ML-r2SCAN meta-GGA predicts that the (02-21) facet of CNSc4Se2 in No. 146 has a work function φ of 3.24 eV.

ML-r2SCAN meta-GGA predicts that the (100) facet of CoIn5La in No. 123 has a work function φ of 4.00 eV.

ML-r²SCAN+rVV10 gives the (112) facet of Pt2Ru in No. 129 a work function φ of 5.46 eV.

ML-r2SCAN meta-GGA predicts that the (10-10) facet of GaLaPdPt in No. 164 has a work function φ of 3.76 eV.

ML-r2SCAN meta-GGA gives the (100) facet of GaLa4Pd in No. 5 a work function φ of 2.70 eV.

ML-r2SCAN meta-GGA predicts that the (101) facet of La3NiPt in No. 12 has a work function φ of 2.77 eV.

ML-r²SCAN+rVV10 gives the (102) facet of As2CsTe in No. 129 a work function φ of 3.81 eV.

ML-r2SCAN meta-GGA gives the (110) facet of Cu3NiZr in No. 139 a work function φ of 4.40 eV.